Note: every value here is a machine-learned estimate of the named method's result; none was calculated or measured. Some random noise has been added.

Based on ML-estimated HSE06, the pair dissociation energy (energy needed to split the neutral pair into isolated neutral defects) for the Na_i defect paired with a single Br atom replacing P at nearest-neighbour distance in GaP is estimated at 0.5 eV.
Question: For Pd(001) on RuO2(110) (rutile structure) with S at 11.2 atoms per nm² between them (remark: not checked against measurements), what is the interfacial work of separation (both surfaces relaxed, impurity retained by the one that binds it more strongly) in ML-estimated r2SCAN? Answer: 0.5 J/m².
The ML-estimated HSE06 result for the interstitial detachment energy (cost of moving the added interstitial far from the cluster, all species neutral) of the Co_i defect attached to a monovacancy with three Se substituted in its first shell in silicon is 1.6 eV.
For reference, the ML-estimated HSE06 neutral-pair binding energy (positive when the pair is more stable than its separate neutral parts) for the nearest-neighbour pair of La substituting for Ga and a single Ni atom replacing Ga in Ga2O3 is 0.3 eV.
In the ML-estimated r2SCAN description of the Na interstitial at the plane of contact between NbNi3 and Si(111) (remark: an idealized interface), the dopant segregation energy (positive if the dopant prefers the semiconductor interior to every interface site) is -1.5 eV.
Within ML-estimated r2SCAN, the segregation energy per dopant atom for an interstitial C atom sitting between the Cr film and the Ge(001) surface (remark: an idealized interface) comes to -3.86 eV.
Checked the ML-estimated r2SCAN relaxed adhesion energy (work per area to split the interface, minimized over which surface keeps the impurity) for a layer of TiN(001) on a substrate of VB(111) (CrB structure) with F at 5.7 atoms per nm² sandwiched between them (remark: not checked against measurements) and got 0.7 J/m2.
Evaluating the neutral-pair binding energy for silicon with a single Co atom replacing Si sitting right next to the Mo interstitial with ML-estimated HSE06 gives 2.56 eV.
